Surrogate-model predictions for real and hypothetical materials (not calculations)

ML-DFT-r2SCAN run on lutetium mononitride (10-10) (P6_3mc) finished: IP = 3.33 eV
ML-DFT-r2SCAN run on VZn2 (I4/mmm) finished: plasma frequency = 4.33 eV
ML-DFT-HSE06 run on GaIrSe3 (11-2) (C2/m), from the bulk band edges finished: IP = 5.59 eV
ML-DFT-HSE06 run on Na3ScCr2S6 (C2/m), sulfur monovacancy (V_{S}) (remark: further charges may be stable) finished: acceptor ionization energy (0/−1) = 2.43 eV
ML-DFT-r2SCAN run on InYAl2O6 (Pna2_1) finished: ε_∞ (r2SCAN) = 3.69
ML-r²SCAN with HSE06 band edges run on NiSb2 on InAlAs2(001) (remark: this method failed a lab check) finished: Schottky barrier height for electrons = 0.71 eV
ML-DFT-r2SCAN run on Sr8Sb5I (I-4) finished: ε_∞ (r2SCAN) = 8.0
ML-r²SCAN+U run on Mn2Sb2TeW2SeO12 (P-1) finished: m_h* = 6.2 m0
ML-DFT-HSE06 run on BiSe2I3Br2F6 (P-1) finished: predicted VBM–CBM gap = 2.22 eV
ML-r²SCAN+rVV10 run on TaN(110)/monolayer arsenene contact finished: unrelaxed work of separation W_sep = 3.05 J m-2
ML-r²SCAN+rVV10 run on Rb2Tl2Te2Se (C2/m) finished: predicted VBM–CBM gap = 0.00 eV
ML-r²SCAN+rVV10 run on Pnma Ni2Si(001) on P63/mmc WS2(0001) (remark: this method failed a lab check) finished: interface separation energy = 0.88 J m-2
ML-DFT-r2SCAN run on amorphous 64La2O3–29Y2O3–7Ta2O5 (mol%) (remark: a learned potential made the glass) finished: static dielectric constant ε_0 = 24.1
ML-r²SCAN+rVV10 with HSE06 band edges run on Pnma AlO2H(100) on 4H SiC(11-20) finished: valence-band offset (AlO2H minus SiC) = -3.24 eV
ML-DFT-r2SCAN run on Fe3Bi6Pd4Au5 (101) (P4_2/m) finished: surface formation energy = 0.65 J m-2
ML-r²SCAN+rVV10 run on TaNi2(001) on K2O(111) (remark: this method failed a lab check) finished: interface separation energy = 0.54 J m-2